Machine-learning estimates for possibly hypothetical materials.

According to ML-DFT-HSE06, CdMg₃OS₃ (P4₂/nmc, no. 137) has a predicted minimum direct band gap of 3.11 eV.